BiGa2AlB4O12 [#5], neutral v_Bi center, Bi-rich / ML-r²SCAN / formation energy: 7.77 eV